Si₀.₉₃H₀.₀₇ glass (ρ = 2.258 g/cm³); ML-r2SCAN+rVV10 (remark: a learned potential made the glass); modulus of elasticity in tension: 108 GPa
ruthenium (11-20)/1L tin disulfide contact; ML-r2SCAN+rVV10 with HSE06 band edges (remark: this method failed a lab check); Schottky barrier to the conduction band: 0.73 eV
hexagonal Ba₄Pt₂GeTiO₁₂ (space group P6₃mc), nickel incorporated on the barium sublattice (NiBa); an ML model of the study of a defect (r2SCAN+rVV10, against HSE06's band edges, with one trapped carrier's self-interaction removed) (remark: further charges may be stable); formation energy of the defect with the Fermi level at mid-gap, under growth conditions that favour it: 2.38 eV
Sc6Al2InNiPt3 (space group Immm); ML-DFT-r2SCAN; estimated band-gap energy: 0.00 eV